## La₄PdO (space group No. 15)
ML-r2SCAN results
ρλ along the worst axis: 36.1 ×10⁻¹⁶ Ω m²

## LaCuGe₃ (space group No. 65)
ML-r2SCAN results
ρλ along the worst axis: 55 ×10⁻¹⁶ Ω m²